junction between NaTa0.75Nb0.25O3 and KNbO3, pseudomorphic on KTa0.25Nb0.75O3(001)
functional: an ML model of a dielectric-dependent hybrid+SOC
remark: this method failed a lab check
valence band offset of NaTa0.75Nb0.25O3 with respect to KNbO3: -0.11 eV

β-Al0.25In0.5Ga1.25O3/β-In0.5Ga1.5O3 on β-Al0.5In0.5GaO3(−201)
functional: an ML model of a dielectric-dependent hybrid+SOC
remark: this method failed a lab check
valence band offset of β-Al0.25In0.5Ga1.25O3 with respect to β-In0.5Ga1.5O3: 0.05 eV

junction between PbTiO3 and NaTa0.5Nb0.5O3, pseudomorphic on SrTiO3(001)
functional: an ML model of a dielectric-dependent hybrid+SOC
remark: this method failed a lab check
valence band offset of PbTiO3 with respect to NaTa0.5Nb0.5O3: 1.36 eV

junction between β-Al1.5Ga0.5O3 and β-Al0.75In0.25GaO3, pseudomorphic on β-In0.5Ga1.5O3(010)
functional: an ML model of a dielectric-dependent hybrid+SOC
remark: this method failed a lab check
valence band offset of β-Al1.5Ga0.5O3 with respect to β-Al0.75In0.25GaO3: -0.13 eV

junction between β-AlIn0.25Ga0.75O3 and β-AlGaO3, pseudomorphic on β-Al1.5Ga0.5O3(−201)
functional: an ML model of a dielectric-dependent hybrid+SOC
remark: this method failed a lab check
valence band offset of β-AlIn0.25Ga0.75O3 with respect to β-AlGaO3: 0.24 eV

junction between BiGa0.75Sc0.25O3 and LaScO3, pseudomorphic on KNb0.25Sb0.75O3(001)
functional: an ML model of a dielectric-dependent hybrid+SOC
remark: this method failed a lab check
valence band offset of BiGa0.75Sc0.25O3 with respect to LaScO3: 0.86 eV

junction between β-Al0.5In0.25Ga1.25O3 and β-Al1.25In0.25Ga0.5O3, pseudomorphic on β-Al1.5In0.5O3(001)
functional: an ML model of a dielectric-dependent hybrid+SOC
remark: this method failed a lab check
valence band offset of β-Al0.5In0.25Ga1.25O3 with respect to β-Al1.25In0.25Ga0.5O3: 0.29 eV

junction between β-Ga2O3 and β-Al1.5Ga0.5O3, pseudomorphic on β-Ga2O3(010)
functional: an ML model of a dielectric-dependent hybrid+SOC
remark: this method failed a lab check
valence band offset of β-Ga2O3 with respect to β-Al1.5Ga0.5O3: 0.13 eV

junction between PbTiO3 and SrSn0.5Ti0.5O3, pseudomorphic on KTaO3(001)
functional: an ML model of a dielectric-dependent hybrid+SOC
remark: this method failed a lab check
valence band offset of PbTiO3 with respect to SrSn0.5Ti0.5O3: 1.43 eV

YInO3/KNbO3 on NaTa0.75Nb0.25O3(001)
functional: an ML model of a dielectric-dependent hybrid+SOC
remark: this method failed a lab check
valence band offset of YInO3 with respect to KNbO3: 0.23 eV

junction between K0.5Ag0.5TaO3 and NaNbO3, pseudomorphic on PbTiO3(001)
functional: an ML model of a dielectric-dependent hybrid+SOC
remark: this method failed a lab check
valence band offset of K0.5Ag0.5TaO3 with respect to NaNbO3: 0.26 eV

junction between Sr0.5Ca0.5Hf0.25Sn0.75O3 and CaHfO3, pseudomorphic on PrScO3(001)
functional: an ML model of a dielectric-dependent hybrid+SOC
remark: this method failed a lab check
valence band offset of Sr0.5Ca0.5Hf0.25Sn0.75O3 with respect to CaHfO3: -0.28 eV